Task: estimate the ML-HSE06 + SOC result for In0.5Ga0.5As0.5P0.5/ZnSe on a (001) InP substrate (remark: this method failed a lab check).
Answer: hole barrier from the first layer into the second 0.6 eV